Surrogate-model predictions

cubic Y2O3, N substituting for O in the first coordination shell of N at a site normally held by O; surrogate HSE06 (remark: shallow levels aren't counted); location of ε(+1/0) above the valence band edge: 3 eV